# Surrogate-model predictions for known or invented materials (not calculations)

When Ta2N (I4/mcm) is calculated with ML-r²SCAN, the F_vib including zero-point energy at 298 K is 14 meV/atom.
We ran ML-r²SCAN on KBi(SO4)Cl2 (P212121) and found that its F_vib including zero-point energy at 298 K is 15 meV/atom.